Surrogate-model predictions

Formula, Method, Remark, Interfacial work of separation [J/m2]
PdAs2 (111) (Pa-3)/AlPO4 (0001) (P3121), ML-r2SCAN+rVV10, this method failed a lab check: work of separation, 1.06
film of Pd (001) on B-terminated aluminium diboride-type TaB2 (0001), ML-r2SCAN+rVV10, "this method has passed no lab check, and failed one on pairs that react", 4.03
Y3Ge5 (001) (Fdd2)/BaWO4 (001) (I41/a), ML-r2SCAN+rVV10, this method failed a lab check: work of separation, 0.74
Pnma Nb2C(100) on Fm-3m CrN(100), ML-r2SCAN+rVV10, this method failed a lab check: work of separation, 2.36
Cmcm HfGe2(001) on P-3m1 BaMg2Sb2(10-11), ML-r2SCAN+rVV10, this method failed a lab check: work of separation, 1.02
Cd (0001) (P63/mmc)/Mg2SiO4 (100) (Pnma), ML-r2SCAN+rVV10, this method failed a lab check: work of separation, 0.63
Cr5B3 (101) (I4/mcm)/PrMg (110) (Pm-3m), ML-r2SCAN+rVV10, -, 3.43
Ce(111) on Na2O(110) (antifluorite structure), ML-r2SCAN+rVV10, this method failed a lab check: a work of adhesion's change between two substrates, 1.58
ScS (100) (Fm-3m)/TmIn3 (110) (Pm-3m), ML-r2SCAN+rVV10, -, 1
In (101) (I4/mmm)/SrTl (111) (Pm-3m), ML-r2SCAN+rVV10, -, 1.29
YAg (100) (Pm-3m)/Gd3GaO6 (110) (Cmc21), ML-r2SCAN+rVV10, this method failed a lab check: work of separation, 2.16
Bi2Ru2O7 (110) (Fd-3m)/Mo3Te4 (01-12) (R-3), ML-r2SCAN+rVV10, -, 0.93
Cmcm LaRh(010) on I41/amd Mo2N(100), ML-r2SCAN+rVV10, -, 2.5
ZrSi (010) (Cmcm)/HfO2 (110) (Pca21), ML-r2SCAN+rVV10, this method failed a lab check: work of separation, 1.52
P-3m1 La2O2Se(0001) on Pnma Sr2Si(100), ML-r2SCAN+rVV10, -, 0.55
film of Zr (0001) on rock salt-type BaO (110), ML-r2SCAN+rVV10, this method failed a lab check: a work of adhesion's change between two substrates, 2.18
P-62m Pd2Si(0001) on Pnma IrSi(101), ML-r2SCAN+rVV10, -, 3.14
film of Mg (0001) on Sr-terminated orthorhombic perovskite-type SrSnO3 (010), ML-r2SCAN+rVV10, this method failed a lab check: a work of adhesion's change between two substrates, 0.81
InBi (001) (P4/nmm)/Mg2Si (110) (Fm-3m), ML-r2SCAN+rVV10, this method failed a lab check: work of separation, 0.63
P63/mmc WSe2(0001) on Pm-3m KZnF3(110), ML-r2SCAN+rVV10, -, 0.26
Fm-3m Cu(100) on Pm-3m TiRu(100), ML-r2SCAN+rVV10, -, 3.46
P4/mbm RbAlF4(111) on I4/mmm Ba2ZrS4(001), ML-r2SCAN+rVV10, -, 0.46
Cmcm VB(111) on P4/nmm NdOBr(001), ML-r2SCAN+rVV10, this method failed a lab check: work of separation, 0.41
I4/mmm TiGa3(112) on Cmcm ZrSi2(001), ML-r2SCAN+rVV10, -, 2.36